Task: estimate the ML-HSE06 result for a N-on-O substitution in SrWO4 (strontium tungsten oxide) [P4/nbm, #125] (remark: further charges may be stable).
Answer: acceptor ionization energy (0/−1) 2.48 eV